Machine-learning estimates, not calculations

## Zr₃AlN (001) [Cmcm] grown on LaGa₂ (0001) [P6/mmm]
ML-estimated r2SCAN+rVV10 results
work of separation: 2.69 J/m²

## TiSi (001) [Pnma] grown on ScSi (010) [Cmcm]
ML-estimated r2SCAN+rVV10 results
work of separation: 2.27 J/m²

## Co₂MnSn (100) [Fm3̄m] grown on Cu (110) [Fm3̄m]
ML-estimated r2SCAN+rVV10 results
work of separation: 3.63 J/m²

## VH₂ (111) [Fm3̄m] grown on HfTe₅ (010) [Cmcm]
ML-estimated r2SCAN+rVV10 results
work of separation: 0.49 J/m²